Tl₂SiTe₃ (#9), N_Te
functional: ML-HSE06
remark: further charges may be stable
transition level above valence band (0/-1): 0.05 eV

zinc metavanadate (#15), v_O
functional: ML-r2SCAN with HSE06 band edges
remark: further charges may be stable
transition level above valence band (0/-1): 3.47 eV

CaSnAs2 (Pbca), interstitial Sn
functional: ML-r2SCAN with HSE06 band edges
remark: further charges may be stable
transition level above valence band (0/-1): 0.82 eV

phenakite-type FLiBe, Li_F
functional: ML-DD-RSH-CAM
remark: further charges may be stable
transition level above valence band (0/-1): 9.34 eV

InGa₇P₈ (#216), P_In
functional: ML-HSE06
remark: further charges may be stable
transition level above valence band (0/-1): 1.94 eV

NaAsF6 (R-3), Sn on As's site
functional: ML-r2SCAN with HSE06 band edges
remark: further charges may be stable
transition level above valence band (0/-1): 3.60 eV

Mg₅BaAs₄ (#164), K_Ba
functional: ML-HSE06
remark: further charges may be stable
transition level above valence band (0/-1): 0.00 eV

CaZrO3 (Pnma), Al on Zr's site
functional: ML-r2SCAN with HSE06 band edges
remark: further charges may be stable
transition level above valence band (0/-1): 1.20 eV

Ir₂GaPrS₆ (#11), Mn_Ir
functional: ML-r2SCAN with HSE06 band edges
remark: further charges may be stable; 4f levels left out
transition level above valence band (0/-1): 0.71 eV

Cs₂ThB₂O₆ (#166), Eu_Cs
functional: ML-r2SCAN with HSE06 band edges
remark: further charges may be stable
transition level above valence band (0/-1): 5.30 eV

NbZrO₃N (#64), V_O
functional: ML-DD-RSH-CAM
remark: further charges may be stable
transition level above valence band (0/-1): 3.35 eV

Mo2SeS3 (P3m1), Ho on Mo's site
functional: ML-HSE06
remark: further charges may be stable; 4f levels left out
transition level above valence band (0/-1): 0.16 eV

CuIn3P2Te2 (P-4m2), N on P's site
functional: ML-r2SCAN+rVV10 with HSE06 band edges
remark: further charges may be stable
transition level above valence band (0/-1): 0.74 eV

wolframite-type zinc tungstate, Cl_O
functional: ML-r2SCAN with HSE06 band edges
remark: further charges may be stable
transition level above valence band (0/-1): 3.93 eV

CdCu₂GeTeSe₃ (#8), S_Te
functional: ML-r2SCAN+rVV10 with HSE06 band edges
remark: further charges may be stable
transition level above valence band (0/-1): 1.19 eV

Ti₃Zn₂O₈ (#31), Al_Ti
functional: ML-HSE06
remark: further charges may be stable
transition level above valence band (0/-1): 0.72 eV

Be₂GaO₅B (#74), Mg_Ga
functional: ML-DD-RSH-CAM
remark: further charges may be stable
transition level above valence band (0/-1): 2.19 eV

ZnSiAsP (#24), Rh_Zn
functional: ML-r2SCAN with HSE06 band edges
remark: further charges may be stable
transition level above valence band (0/-1): 1.15 eV

Sr₃BO₃P (#194), C_P
functional: ML-r2SCAN with HSE06 band edges
remark: further charges may be stable
transition level above valence band (0/-1): 1.80 eV

CdBeSi₂P₄ (#121), C_P
functional: ML-HSE06
remark: further charges may be stable
transition level above valence band (0/-1): 0.04 eV

Cu₄Zn₂Si₃GeTe₇Se₄ (#2), V_Cu
functional: ML-r2SCAN with HSE06 band edges
remark: further charges may be stable
transition level above valence band (0/-1): 0.05 eV

GaN (P63mc), Be on Ga's site
functional: ML-HSE06
remark: further charges may be stable
transition level above valence band (0/-1): 0.30 eV

Zn2GaPN4 (I-4), Fe on Zn's site
functional: ML-r2SCAN with HSE06 band edges
remark: further charges may be stable
transition level above valence band (0/-1): 3.85 eV

Cd₄MgTe₅ (#160), Li_Mg
functional: ML-r2SCAN+rVV10 with HSE06 band edges
remark: further charges may be stable
transition level above valence band (0/-1): 0.08 eV

Fe₂GaInAl₂Sb₃As₃ (#12), Sb_In
functional: ML-r2SCAN with HSE06 band edges
remark: further charges may be stable
transition level above valence band (0/-1): 0.86 eV

HfInCsF₆ (#149), V_F
functional: ML-HSE06
remark: further charges may be stable
transition level above valence band (0/-1): 3.83 eV

TiO2 (Cc), Ga on Ti's site
functional: ML-r2SCAN with HSE06 band edges
remark: further charges may be stable
transition level above valence band (0/-1): 0.87 eV

alumina (#12), Be_Al
functional: ML-HSE06
remark: further charges may be stable
transition level above valence band (0/-1): 1.00 eV

RaFr₂P₂O₆ (#166), Fe_Ra
functional: ML-r2SCAN with HSE06 band edges
remark: further charges may be stable
transition level above valence band (0/-1): 4.38 eV

AgCu₄Cs₆F₁₆ (#5), V_Cs
functional: ML-r2SCAN with HSE06 band edges
remark: further charges may be stable
transition level above valence band (0/-1): 1.05 eV

MoNiCuZn₄O₉ (#4), V_Cu
functional: ML-r2SCAN with HSE06 band edges
remark: further charges may be stable
transition level above valence band (0/-1): 1.32 eV

brownmillerite GaScSr₂O₅, P_O
functional: ML-DD-RSH-CAM
remark: further charges may be stable
transition level above valence band (0/-1): 3.23 eV